Machine-learning estimates, not calculations

When Al_W–Sc_W in tungstenite (tungsten(IV) sulfide) [P63/mmc] is calculated with estimated HSE06 (remark: shallow levels aren't counted), the (-1/-2) CTL above the VBM is 0.34 eV.